Surrogate-model predictions

Pm-3m ScRh3 (110)/Pa-3 RuS2 (100) interface
functional: ML-estimated r2SCAN+rVV10
remark: this method failed a lab check: work of separation
W_sep: 2.64 J m-2

P63/mmc Pm(0001) on Pm-3m BaMoO3(111)
functional: ML-estimated r2SCAN+rVV10
W_sep: 3.05 J m-2

Pnnm CrB4 (100)/Pnma PrScO3 (001) interface
functional: ML-estimated r2SCAN+rVV10
remark: this method failed a lab check: work of separation
W_sep: 2.31 J m-2

Fm-3m Co2FeAl(100) on Fm-3m Yb(100)
functional: ML-estimated r2SCAN+rVV10
W_sep: 2.37 J m-2

Fd-3m YIr2 (110)/Pm-3m Sc3InN (110) interface
functional: ML-estimated r2SCAN+rVV10
W_sep: 3.54 J m-2

Pm-3m Ti3AlN (110)/Fddd RuGa2 (001) interface
functional: ML-estimated r2SCAN+rVV10
remark: this method failed a lab check: work of separation
W_sep: 3.82 J m-2

Fd-3m MgCu2 (100)/Pm-3n W (110) interface
functional: ML-estimated r2SCAN+rVV10
W_sep: 3.92 J m-2

Fm-3m TiN (100)/P4_2/mnm IrO2 (110) interface
functional: ML-estimated r2SCAN+rVV10
W_sep: 2.73 J m-2

Immm V3B4(110) on Fm-3m Tl2PtCl6(100)
functional: ML-estimated r2SCAN+rVV10
remark: this method failed a lab check: work of separation
W_sep: 0.69 J m-2

Pm-3m MgPd (100)/P-3m1 PtS2 (0001) interface
functional: ML-estimated r2SCAN+rVV10
remark: this method failed a lab check: work of separation
W_sep: 1.53 J m-2

Pnma SrNbO3 (010)/Pm-3m ThTe (110) interface
functional: ML-estimated r2SCAN+rVV10
W_sep: 1.8 J m-2

Cr (110)/wurtzite-type GaN (11−20)
functional: ML-estimated r2SCAN+rVV10
remark: this method failed its lab check
W_sep: 2.93 J m-2

Pm-3m ZrRu (100)/Pm-3m RbGeI3 (100) interface
functional: ML-estimated r2SCAN+rVV10
remark: this method failed a lab check: work of separation
W_sep: 2.36 J m-2

I4/mcm Mo2B (001)/I4/m Zr5Te4 (110) interface
functional: ML-estimated r2SCAN+rVV10
W_sep: 2.17 J m-2

Fd-3m HfMo2 (110)/P6_3/mmc Ti2AlC (0001) interface
functional: ML-estimated r2SCAN+rVV10
W_sep: 4.07 J m-2

P6_3/mmc CuS (0001)/F-43m ZnS (111)A interface
functional: ML-estimated r2SCAN+rVV10
remark: this method failed a lab check: work of separation
W_sep: 0.98 J m-2

Pm-3m RuAl(100) on R-3m Bi(01-12)
functional: ML-estimated r2SCAN+rVV10
W_sep: 3.48 J m-2

Zn(0001) on GaN(11−20) (wurtzite structure)
functional: ML-estimated r2SCAN+rVV10
remark: this method failed its lab check
W_sep: 1.31 J m-2

P-3m1 SiTe2(0001) on Fm-3m Li2O(111)
functional: ML-estimated r2SCAN+rVV10
remark: this method failed a lab check: work of separation
W_sep: 0.28 J m-2

P6_3/mmc PdTe (10-10)/Fd-3m MgCu2 (110) interface
functional: ML-estimated r2SCAN+rVV10
W_sep: 1.81 J m-2

P6_3/mmc Co (0001)/I4_1/amd ThCl4 (100) interface
functional: ML-estimated r2SCAN+rVV10
remark: this method failed a lab check: work of separation
W_sep: 0.3 J m-2

Pbcn Mo2C (101)/P6_3/mmc Mg (0001) interface
functional: ML-estimated r2SCAN+rVV10
W_sep: 2.76 J m-2

I-42d MgGeP2 (001)/Pm-3m TlBr (100) interface
functional: ML-estimated r2SCAN+rVV10
W_sep: 0.42 J m-2

P4_2/mnm TaO2 (100)/P4_132 Ta3Al2C (110) interface
functional: ML-estimated r2SCAN+rVV10
W_sep: 2.11 J m-2